Surrogate-model predictions

Calculations on the Ge_{Hf}–Nb_{Hf} center in tetragonal HfSiO4 (space group I41/amd) with ML-predicted HSE06 (remark: shallow levels aren't counted) yield a (-2/-3) charge transition level above the VBM of 5.74 eV.
Calculations on the Ag_{Si}–Ti_{Si} center in Si with ML-predicted HSE06 (remark: shallow levels aren't counted) yield a (0/-1) charge transition level above the VBM of 0.69 eV.
With estimated HSE06, we obtain for the Mn_{Ga}–Cu_{i} center in GaN (remark: shallow levels aren't counted) a (+3/+2) charge transition level above the VBM of 0.06 eV.
Calculations on the C_{i}–Co_{i} center in 4H-SiC (space group P63mc) with ML-HSE06 (remark: shallow levels aren't counted) yield a (+1/0) charge transition level above the VBM of 1.77 eV.
With surrogate HSE06, we obtain for Na on B's site next to interstitial Mn in BN (space group F-43m) (remark: shallow levels aren't counted) a (0/-1) charge transition level above the VBM of 3.57 eV.
Calculations on the Si_{Ga}–F_{i} center in monoclinic Ga2O3 with ML-predicted HSE06 (remark: shallow levels aren't counted) yield a (+1/0) charge transition level above the VBM of 0.94 eV.
Calculations on Be on C's site next to Be on C's site in C (space group Fd-3m) with surrogate HSE06 (remark: shallow levels aren't counted) yield a (-1/-2) charge transition level above the VBM of 3.22 eV.
Calculations on Cd on Hf's site next to Zr on Hf's site in monoclinic HfO2 (space group P21/c) with estimated HSE06 (remark: shallow levels aren't counted) yield a (0/-1) charge transition level above the VBM of 1.1 eV.
Calculations on the S_{O}–Se_{O} center in α-quartz SiO2 with ML-estimated HSE06 (remark: shallow levels aren't counted) yield a (+1/0) charge transition level above the VBM of 2.16 eV.
With ML-estimated HSE06, we obtain for Cr on Ge's site next to S on Ge's site in diamond-cubic Ge (space group Fd-3m) (remark: shallow levels aren't counted) a (+2/+1) charge transition level above the VBM of 0.22 eV.
With surrogate HSE06, we obtain for the As_{Ge}–Mg_{Si} center in zinc-blende Si0.5Ge0.5 (compositionally ordered alloy) (remark: shallow levels aren't counted) a (0/-1) charge transition level above the VBM of 0.09 eV.
Calculations on the Br_{O}–H_{i} center in hexagonal La2O3 with ML-estimated HSE06 (remark: shallow levels aren't counted) yield a (+4/+2) charge transition level above the VBM of 0.37 eV.
Calculations on As replacing N adjacent to vanadium in an interstitial position in AlN with ML-predicted HSE06 (remark: shallow levels aren't counted) yield a (+3/+2) charge transition level above the VBM of 1.71 eV.
With estimated HSE06, we obtain for the Cl_{O}–S_{O} center in α-Al2O3 (remark: shallow levels aren't counted) a (+3/+2) charge transition level above the VBM of 1.39 eV.
Calculations on Cl on O's site next to Y on Sn's site in rutile SnO2 (space group P42/mnm) with ML-HSE06 (remark: shallow levels aren't counted) yield a (+3/+1) charge transition level above the VBM of 0.28 eV.
With ML-estimated HSE06, we obtain for the Zn_{Zr}–V_{Zr} center in monoclinic ZrO2 (space group P21/c) (remark: shallow levels aren't counted) a (-1/-2) charge transition level above the VBM of 1.54 eV.
With ML-HSE06, we obtain for the P_{Hf}–Ta_{Hf} center in monoclinic ordered Hf0.5Zr0.5O2 (space group Pc) (compositionally ordered alloy) (remark: shallow levels aren't counted) a (-2/-3) charge transition level above the VBM of 4.99 eV.
Calculations on the Ba_{B}–O_{i} center in cubic BAs with ML-HSE06 (remark: shallow levels aren't counted) yield a (0/-1) charge transition level above the VBM of 1.15 eV.
With estimated HSE06, we obtain for the F_{O}–C_{i} center in c-In2O3 (remark: shallow levels aren't counted) a (+5/+3) charge transition level above the VBM of 1.29 eV.